Machine-learning estimates, not calculations

surrogate HSE06 predicts that Ge on In's site next to Ni on In's site in bixbyite In2O3 has a binding energy (positive if they attract) (Ge_In(+1) + Ni_In(-1) → Ge_In–Ni_In(0)) of 0.39 eV. surrogate HSE06 gives the first-neighbour pair formed by Lu occupying one Ti site and Nb occupying one Ti site in rutile TiO2 (P42/mnm) a complex binding energy for total charge +1 of 0.02 eV.